formula	symmetry	case	functional	remark	result
rhombohedral Zn₆Sn₉Se₁₆S₈	R3	(21̄1̄9) facet, from the bulk band edges	ML-r2SCAN	-	ionization potential 6.23 eV
orthorhombic Ba₆MgZn₅	Cmmm	Zn/Mg site exchange, charge: 0	ML-r2SCAN	-	ΔE for site exchange of a nearby atom pair -0.14 eV
Ru2Si on GaN(000-1)	-	-	ML-r2SCAN with HSE06 band edges	this method failed a lab check	n-type Schottky barrier 0.78 eV
orthorhombic NaLuBr₄	Pbcn	-	ML-r2SCAN	-	clamped-ion permittivity ε_∞ computed with the r2SCAN functional 3.10
tetragonal Ca₂BeZnS₄O₁₆	I4̄m2	-	ML-HSE06	-	predicted VBM–CBM gap 7.16 eV
PbHfO3/BiScO3 on BiScO3(001)	-	-	an ML model of a dielectric-dependent hybrid with spin–orbit coupling	this method failed a lab check	VBO (first layer relative to the second layer) 0.06 eV
monolayer PdS2 on ZrSiSe	-	-	ML-r2SCAN+rVV10	-	work per unit area to rigidly separate the interface 0.28 J/m2
ZnO(101̄0) covered by NbSn₂	-	-	ML-r2SCAN	-	γ_int 0.55 J/m2
monoclinic NiGeO₂	Pm	(001) facet, from the bulk band edges	ML-HSE06	-	ionization potential 5.50 eV
hexagonal CdS(101̄0)/Cu₂ZnSnS₄(100)	-	-	ML-r2SCAN+rVV10 with HSE06 band edges	-	VBO (film relative to the substrate) -0.78 eV
RbSr5Cl11	C2/m	-	ML-HSE06	-	optical permittivity ε_opt 2.49
ZnIn₂Se₄(001)/CdCN₂(112̄0)	-	-	ML-r2SCAN+rVV10 with HSE06 band edges	-	VBO (film relative to the substrate) 0.30 eV
Cd3Se2Te	Cc	-	ML-r2SCAN	without LO-TO splitting	highest optical phonon frequency at Γ 188 cm^-1
rhombohedral Tl₂AgI₃	R3̄	-	ML-r2SCAN+rVV10	-	predicted VBM–CBM gap 2.47 eV
HfZrTiMo3	P-6m2	-	ML-r2SCAN	-	plasma energy 4.22 eV
CaMg14Bi	Amm2	-	ML-r2SCAN	-	modulus of rigidity 17.2 GPa